Zr (space group P6$_3$/mmc), Al at infinite dilution by ML-r2SCAN => heat of solution from its element -0.8 eV
monolayer SnSe on W(110) by ML-r²SCAN+rVV10 with HSE06 band edges (remark: this method failed a lab check) => electron barrier 0.7 eV